BaPd6As2 (P4/mmm)
functional: ML-DFT (r2SCAN)
ħω_p: 3.69 eV

BaRaB12O8N8 (C2), temperature: 300
functional: ML-DFT (r2SCAN)
average lattice thermal conductivity κL at room temperature without isotope scattering (Boltzmann transport equation, r2SCAN): 9.0 W/(m·K)

In0.8125Al0.125Ga0.0625As/InAs0.5625P0.4375 on AlP0.3125Sb0.6875(001)
functional: ML-HSE06 + spin-orbit coupling
remark: this method failed a lab check
band offset CBM(InAs0.5625P0.4375) − CBM(In0.8125Al0.125Ga0.0625As): 0.04 eV

AlN (0001)/Mo3S4 interface
functional: ML-DFT (r2SCAN)
interfacial energy γ: 1.99 J/m2

Li2NpSe3 (Cmmm), chlorine on the selenium site
functional: ML-r2SCAN+rVV10 with HSE06 band edges
remark: further charges may be stable
(1-/0) thermodynamic transition level above the valence band edge: 1.96 eV

Os on 3C-SiC(110)
functional: ML-DFT (r2SCAN)
interfacial energy γ: 2.79 J/m2

LuPt2Si (Pnma)
functional: ML-DFT (r2SCAN)
formation energy per atom: -1.23 eV/atom

Rh(001) on LaGaO3(100) (orthorhombic perovskite structure)
functional: ML-r2SCAN+rVV10 with HSE06 band edges
electron Schottky barrier: 2.38 eV

largely disordered Ni3Al on an a-Al2O3 substrate
functional: ML-DFT (r2SCAN)
remark: a learned potential made the glass; this method failed a lab check
Φm,eff: 4.44 eV

ZnAlBS4 (I-4)
functional: ML-DFT (r2SCAN)
me*: 0.51 m_e

trigonal Nd2O2Se (0001)/monoclinic As2Te3 (001) interface
functional: ML-r2SCAN+rVV10 with HSE06 band edges
remark: 4f levels left out
band offset VBM(Nd2O2Se) − VBM(As2Te3): -0.33 eV

monolayer h-BN on TiN(110)
functional: ML-r2SCAN+rVV10 with HSE06 band edges
remark: this method failed a lab check
electron Schottky barrier: 1.42 eV

Zn2HfO4 (Fd-3m)
functional: ML-hybrid DFT (HSE06)
εs: 15.5

Ca4GeTi3Pb4O20(120) surface (P-1)
functional: ML-DFT (r2SCAN)
ionisation energy: 6.45 eV

Mn3Rh4Bi (I4/mmm)
functional: ML-DFT (r2SCAN)
formation energy per atom: -0.37 eV/atom

Mg3Pt4Al (P4/mmm), Pt_i diffusion, path: the easiest
functional: ML-r2SCAN on a learned potential's paths
migration barrier: 0.36 eV